Approximate values from a learned model for real and hypothetical materials:

Ag(111) (Fm-3m) on top of CdCN₂(01-12) (R-3m) by ML-r2SCAN+rVV10 (remark: this method failed a lab check) => W_sep 0.78 J m-2
Rb₆SrMg₂S₆ (P-1), temperature: 300 by ML-r2SCAN+rVV10 => direction-averaged phonon thermal conductivity of the isotopically pure crystal at 300 K from the Boltzmann transport equation with r2SCAN 0.73 W m⁻¹ K⁻¹
Na₁₄Yb₁₄CaN₆ (I4/mcm) by ML-r2SCAN => bulk modulus B_0 20.7 GPa
Na₂AuB₅O₉ (P2₁2₁2₁), interstitial Au (Auᵢ) diffusion, ion charge: 2, path: the easiest by ML-HSE06 on a learned potential's paths => E_m 0.61 eV
Ca(OH)Br (P6₃mc) by ML-r2SCAN+D4 => bulk modulus B_0 37.2 GPa
CaPtIrO₆ (P312) by ML-r2SCAN and HSE06 => total (electronic + ionic) dielectric constant 14.3
SrScInSi₄Rh₃ (P-4m2) by ML-r2SCAN => E_form -0.75 eV per atom
K₃V₂O₆(310) surface (I4/mmm) by ML-r2SCAN => surface energy 0.46 J m-2
a-SiO₂/a-HfO₂ (Ho oxide layer, 10.9×10¹⁴ cations cm⁻²) by ML-r2SCAN (remark: a learned potential made the glass; this method failed a lab check; the HfO2 is largely crystalline) => shift in threshold voltage -0.340 V
AgMnGeO₆ (P-31c) by ML-HSE06 => predicted VBM–CBM gap 0.04 eV
film of a-SiO₁.₂₂N₀.₅₂ on single-layer WSe₂ by ML-r2SCAN with hybrid band edges (remark: a learned potential made the glass; this method failed a lab check) => electron tunneling barrier 1.93 eV
PbBAsO₅ (P3₁), neutral O vacancy (VO), O-rich by ML-r2SCAN => ΔE_f 2.03 eV
amorphous Zr37Si36Hf27 oxide by ML-r2SCAN with HSE06's shift (remark: a learned potential made the glass; this method failed a lab check) => predicted Tauc gap 5.50 eV
Cu2HfO4 (Cmcm) by ML-r2SCAN+U => predicted VBM–CBM gap 1.08 eV
β-Al1.25In0.5Ga0.25O3/β-Al1.5In0.25Ga0.25O3 on β-Al1.25In0.5Ga0.25O3(−201) by an ML model of a dielectric-dependent hybrid + spin-orbit coupling (remark: this method failed a lab check) => valence band offset of the first layer with respect to the second layer 0.29 eV
Ga₀.₆₂₅In₀.₃₇₅P/In₀.₂₅Ga₀.₇₅As₀.₈₁₂₅P₀.₁₈₇₅ heterojunction grown on GaAs(001) by ML-HSE06 + spin-orbit coupling (remark: this method failed a lab check) => valence band offset of the first layer with respect to the second layer -0.43 eV